Surrogate-model predictions for possibly hypothetical materials

With ML-r2SCAN, we obtain for PdNi2MnN [P4/mmm] a room-temperature resistivity of 30 micro-ohm cm.

With ML-r2SCAN, we obtain for LaBeSi4Ir4 [Pmn2_1] a room-temperature resistivity of 36 micro-ohm cm.

With ML-PBEsol+SOC, we obtain for TiFeSi [P-62m] a room-temperature resistivity of 94 micro-ohm cm.

With ML-r2SCAN, we obtain for CoMnThSi2 [I-4m2] a room-temperature resistivity of 37 micro-ohm cm.

Calculations on Sn6Co7Y4 [Im-3m] with ML-r2SCAN yield a room-temperature resistivity of 75 micro-ohm cm.

With ML-r2SCAN, we obtain for Ag2Cu14Sb7AsSe24 [P321] a room-temperature resistivity of 117 micro-ohm cm.

With ML-r2SCAN, we obtain for InHf2N [P6_3/mmc] a room-temperature resistivity of 23 micro-ohm cm.

Calculations on TbTa15HgPt3 [F222] with ML-PBEsol yield a room-temperature resistivity of 88 micro-ohm cm.

With ML-r2SCAN, we obtain for Al10Mn4Ho7Si7 [Imm2] a room-temperature resistivity of 103 micro-ohm cm.

Calculations on CaBe2Ge2-type Ni2LaAs2 with ML-PBEsol yield a room-temperature resistivity of 39 micro-ohm cm.

Calculations on Lu5Gd5SiNO10 [C2/m] with ML-r2SCAN yield a room-temperature resistivity of 62 micro-ohm cm.

With ML-r2SCAN, we obtain for Sr4AlFeNi4 [R3m] a room-temperature resistivity of 35 micro-ohm cm.

Calculations on CaLaMg2 [P4/mmm] with ML-r2SCAN yield a room-temperature resistivity of 38 micro-ohm cm.

Calculations on FeNb8Si12 [I4/mmm] with ML-r2SCAN yield a room-temperature resistivity of 45 micro-ohm cm.

With ML-r2SCAN, we obtain for TaRh3Er2 [R-3m] a room-temperature resistivity of 26 micro-ohm cm.

Calculations on Mg2TiB6 [Cmmm] with ML-r2SCAN yield a room-temperature resistivity of 11 micro-ohm cm.

Calculations on MgSi2Ge [P63/mmc] with ML-r2SCAN yield a room-temperature resistivity of 30 micro-ohm cm.

With ML-r2SCAN, we obtain for Co4Ni [Cmmm] a room-temperature resistivity of 2.9 micro-ohm cm.

With ML-r2SCAN, we obtain for BaSrAl [I4mm] a room-temperature resistivity of 54 micro-ohm cm.

Calculations on Hg3BaPo4 [I-42m] with ML-PBEsol+SOC yield a room-temperature resistivity of 108 micro-ohm cm.

With ML-r2SCAN, we obtain for HfV6Mo5 [P4/mmm] a room-temperature resistivity of 27 micro-ohm cm.

Calculations on AlYB4 [Pbam] with ML-PBEsol yield a room-temperature resistivity of 12 micro-ohm cm.

With ML-r2SCAN, we obtain for AlPdSc [Pbcm] a room-temperature resistivity of 39 micro-ohm cm.

Calculations on TiSc3H [P-4n2] with ML-r2SCAN yield a room-temperature resistivity of 167 micro-ohm cm.

With ML-PBEsol, we obtain for PrRh4B [P6/mmm] a room-temperature resistivity of 33 micro-ohm cm.

Calculations on Ir3ReLu2 [P6_3/mmc] with ML-PBEsol yield a room-temperature resistivity of 44 micro-ohm cm.

Calculations on AgPt4Y [F-43m] with ML-PBEsol yield a room-temperature resistivity of 22 micro-ohm cm.

With ML-PBEsol, we obtain for Pd5Sc4Ba [P4/mmm] a room-temperature resistivity of 18 micro-ohm cm.

Calculations on Pm3CO2 [C2/c] with ML-r2SCAN yield a room-temperature resistivity of 21 micro-ohm cm.

Calculations on Ni2HoSi2 [I4/mmm] with ML-r2SCAN yield a room-temperature resistivity of 15 micro-ohm cm.

Calculations on TiNi2Si2 [I4/mmm] with ML-r2SCAN yield a room-temperature resistivity of 16 micro-ohm cm.

With ML-PBEsol+SOC, we obtain for PtYSi [P2/m] a room-temperature resistivity of 43 micro-ohm cm.